Surrogate-model predictions

wurtzite AlN (space group P63mc), Sr_Al substitutional defect adjacent to O at a site normally held by N by surrogate HSE06 -> binding energy (positive if they attract) (O_N(+1) + Sr_Al(0) → O_N–Sr_Al(+1)) 1.08 eV
α-Al2O3, extra Fe atom between lattice sites and a single H interstitial on neighbouring sites by estimated HSE06 -> binding energy (positive if they attract) (Fe_i(+1) + H_i(+1) → Fe_i–H_i(+2)) -0.16 eV
wurtzite GaN (space group P63mc), complex of Y in place of one Ga atom and an extra, interstitial Cu atom by estimated HSE06 -> binding energy (positive if they attract) (between neutral defects) 0.28 eV
rutile GeO2 (space group P42/mnm), C_O-Ge_O complex by ML-HSE06 -> binding energy evaluated at mid-gap 4.14 eV